Formula	Space group	Case	Method	Remark	Result
Ca2GeO4	Pnma	-	ML-DFT-r2SCAN	-	average linear thermal expansivity at room temperature 8.5 ×10⁻⁶ K⁻¹
YBiSc2(BO3)4	R-3	-	ML-DFT-r2SCAN	-	bulk modulus K 154 GPa
MgCd2ZnSe4	I-4	osmium incorporated on the cadmium sublattice	an ML model of the study of a defect (r²SCAN+rVV10, against HSE06's band edges, with one trapped carrier's self-interaction removed)	further charges may be stable	defect formation energy E_f (EF at midgap, most favorable chemical potentials) 2.46 eV
Co3O8	R-3	(10-10) facet	ML-r²SCAN+rVV10	-	WF 6.39 eV
CaPd2Si	Pnma	(101) surface	ML-DFT-r2SCAN	-	WF 2.80 eV
interface of InAs1−xPx (x = 0.4375) with InxAl1−xAs (x = 0.9375), coherently strained to (001)-oriented InAs	-	-	ML-HSE06 + spin-orbit coupling	this method failed a lab check	CBM of the second layer relative to the first layer -0.12 eV
SrAsPo	Pnma	(001) surface, from the bulk band edges	ML-DFT-HSE06	-	VBM depth below vacuum 4.14 eV
K2USiO6	P42/m	-	ML-DFT-r2SCAN	without LO-TO splitting	highest optical phonon frequency at Γ 1025 cm^-1
MgGa2PuO6	C2/c	-	ML-DFT-r2SCAN	-	effective hole mass 10.1 mₑ
CsMgSiTe3	P21/c	at 300 K	ML-r²SCAN+rVV10	-	κ_lat without phonon-isotope scattering 0.51 W/(m K)
Ag2TeSi	Cm	-	ML-r²SCAN+rVV10	-	estimated E_gap 0.00 eV
CsCuO(010) (Cmcm)/MgAl2C2(0001) (P-3m1) interface	-	-	ML-r²SCAN+rVV10 with HSE06 band edges	-	VBM of the film relative to the substrate -0.52 eV
non-crystalline Ta2O5-TiO2-Bi2O3-HfO2 (23 mol% TiO2, 13.1 mol% HfO2 and 8.2 mol% Bi2O3, balance Ta2O5)	-	-	ML-r²SCAN+rVV10	a learned potential made the glass	E 93 GPa
Cu2BeGeSe4	Pm	-	ML-DFT-r2SCAN	-	average linear thermal expansivity at room temperature 10.5 ×10⁻⁶ K⁻¹
Tl2SeS2	Cmc21	(131) facet	ML-r²SCAN+rVV10	-	surface formation energy 0.34 J m-2
Ag2PbMgS4	I-4	-	ML-DFT-r2SCAN	-	ion-clamped dielectric constant 7.88
non-crystalline B2O3-SiO2-Na2O (31.1 mol% B2O3 and 17 mol% Na2O, balance SiO2)	-	-	ML-r²SCAN with HSE06's shift	a learned potential made the glass; this method failed a lab check	estimated Tauc band gap 6.87 eV
RhSn2/4H-SiC(0001) interface	-	-	ML-DFT-r2SCAN	-	γ_int 1.48 J m-2
interface between Cu(111) and zabuyelite-type Li2CO3(001)	-	-	ML-r²SCAN+rVV10 with HSE06 band edges	-	Schottky barrier Φn 4.13 eV
non-crystalline SiO2-MgO-B2O3 (33.2 mol% MgO and 7 mol% B2O3, balance SiO2)	-	-	ML-r²SCAN+rVV10	a learned potential made the glass	E 74 GPa
KCdAg3(CN)6	P312	-	ML-DFT-r2SCAN	-	effective hole mass 1.76 mₑ
La2LuTh4N7	P1	-	ML-DFT-HSE06	-	estimated E_gap 0.00 eV
CoTc/a-SiO2	-	-	ML-DFT-r2SCAN	a learned potential made the glass; this method failed a lab check	eWF 4.28 eV
Cd4Ga6O12Te	I-43m	-	ML-DFT-r2SCAN	-	static dielectric constant κ 8.4
SrO(100) (Fm-3m)/Ca2Ge(100) (Pnma) interface	-	-	ML-r²SCAN+rVV10 with HSE06 band edges	-	VBM of the film relative to the substrate -3.90 eV
TiMn2Cr	Cmcm	-	ML-DFT-r2SCAN	-	formation enthalpy -0.03 eV atom⁻¹
HoOsB2	Pnma	-	ML-r²SCAN+rVV10	-	average linear thermal expansivity at room temperature 6.1 ×10⁻⁶ K⁻¹
Cu2CdGeSe2S2	C2	Co on Ge's site	ML-DFT-HSE06	further charges may be stable	acceptor level (0/-) above Ev 0.17 eV
NaBaB5O9	P21/c	boron vacancy	ML-r²SCAN with HSE06 band edges	further charges may be stable	donor level (+/0) above Ev 1.84 eV
Sr2YF7	P1	-	ML-DFT-r2SCAN	-	effective hole mass 13.5 mₑ
Li16Ca11Cd2Sb4As12	Immm	(110) surface	ML-RPBE	-	ΔE_O (RPBE) -0.57 eV
non-crystalline ZrO2-HfO2-Al2O3 (34.2 mol% HfO2 and 7 mol% Al2O3, balance ZrO2)	-	-	ML-DFT-r2SCAN	a learned potential made the glass	static relative permittivity 20.5